Estimates, from a fitted model

For each compound: ML-estimated electrical resistivity [μΩ-cm]; ML-estimated room-temperature thermal conductivity [W/(m K)]; ML-estimated enthalpy of formation [eV/atom]; ML-estimated Young's modulus [GPa]; ML-estimated θ_D [K]
Ca2CdAg9Sb3As2 = 73 3.40 -0.29 56 179
Nb<sub>4</sub>Pd<sub>2</sub>O = 110 8.7 -0.80 210 296
MnPdO2 = 14 36.9 -1.43 140 392
LaAl1.64Si0.36 = 80 10.5 -0.62 120 356
YZrTaCrC<sub>4</sub> = 140 10.6 -0.65 350 582
EuSb2S2 = 150 2.31 -1.08 51 203
KEu(NiAs)<sub>4</sub> = 71 12.3 -0.59 70 220
SrFe2As1.1P0.9 = 190 3.33 -0.73 120 320
MnCo<sub>2</sub>As<sub>2</sub> = 200 6.3 -0.30 150 326
BaC10 = 26 48.7 -0.08 220 566
LaRh2Al2 = 39 22.5 -0.89 100 253
LaAl<sub>2</sub>Sn = 44 19.6 -0.56 100 322
Ti<sub>2</sub>CuSe<sub>4</sub> = 320 2.12 -1.05 76 254
Ba<sub>3</sub>Gd<sub>2</sub>Sb<sub>8</sub>Hg<sub>6</sub> = 140 1.90 -0.67 54 159
Nb<sub>2</sub>FeB<sub>2</sub> = 39 35.4 -0.65 420 647
TbTa6Sn6 = 120 7.5 -0.27 200 307